# Values estimated by a neural network (not calculations)

At the ML-r2SCAN+rVV10 level, HoTe(100) (Fm-3m) deposited on BeS(111)A (F-43m), lattice match 2 (remark: this method failed a lab check) shows a work of separation (WoS) of 0.73 J/m2.
At the ML-r2SCAN+rVV10 level, La2Hf2O7(110) (Fd-3m) deposited on B13C2(01-15) (R-3m) (remark: this method failed a lab check) shows a work of separation (WoS) of 1.88 J/m2.
According to ML-r2SCAN+rVV10, TiS2(0001) (P-3m1) deposited on In6WO12(0001) (R-3) (remark: this method failed a lab check) has a work of separation (WoS) of 0.38 J/m2.
At the ML-r2SCAN+rVV10 level, ScPdSb(110) (F-43m) deposited on HfZrO4(001) (P-1) [baddeleyite (001)] (remark: this method failed a lab check) shows a work of separation (WoS) of 1.43 J/m2.
At the ML-r2SCAN+rVV10 level, W(110) (Im-3m) deposited on TiS2(0001) (P-3m1) (remark: this method failed a lab check) shows a work of separation (WoS) of 2.24 J/m2.
According to ML-r2SCAN+rVV10, AgCoO2(0001) (P6_3/mmc) deposited on Al(111) (Fm-3m) (remark: this method failed a lab check) has a work of separation (WoS) of 2.63 J/m2.
At the ML-r2SCAN+rVV10 level, ThRh3(100) (Pm-3m) deposited on TaSb2(001) (C2/m) (remark: this method failed a lab check) shows a work of separation (WoS) of 4.55 J/m2.
According to ML-r2SCAN+rVV10, NbN(100) (Fm-3m) deposited on Ti(0001) (P6_3/mmc) (remark: this method failed a lab check) has a work of separation (WoS) of 4.11 J/m2.
At the ML-r2SCAN+rVV10 level, V2GaC(0001) (P6_3/mmc) deposited on MoP(10-10) (P-6m2) (remark: this method failed a lab check) shows a work of separation (WoS) of 5.09 J/m2.
According to ML-r2SCAN+rVV10, Fd-3m ScNi2(111) on R-3c IrF3(10-11) (remark: this method failed a lab check) has a work of separation (WoS) of 4.79 J/m2.
According to ML-r2SCAN+rVV10, Ni2In3(01-11) (P-3m1) deposited on BaAgP(10-10) (P6_3/mmc) (remark: this method failed a lab check) has a work of separation (WoS) of 1.14 J/m2.
At the ML-r2SCAN+rVV10 level, HfZrO4(001) (P-1) [baddeleyite (001)] deposited on Y6WO12(11-20) (R-3) (remark: this method failed a lab check) shows a work of separation (WoS) of 1.58 J/m2.